ML estimates (not calculations)

[ML-r2SCAN+rVV10] tetragonal CuGaSe2 (103) covered by tetragonal SrHBr (001) (remark: this method failed a lab check): work per unit area to separate the interface into two free surfaces = 0.22 J/m²
[ML-r²SCAN] monoclinic LaTaO4 (P2/c, monoclinic): high-frequency dielectric constant ε_∞ (r2SCAN) = 4.34